Estimates from a network trained on simulations for real and hypothetical materials:

At the ML-r²SCAN+rVV10 level, a film of LaH₂ (111) on SrN₂O₆ (111) (remark: this method failed a lab check) shows an interfacial work of separation of 2.16 J/m2.
At the ML-r²SCAN+rVV10 level, a film of HfTe₃ (001) on BaAu₂O₄ (112) (remark: this method failed a lab check) shows an interfacial work of separation of 1.24 J/m2.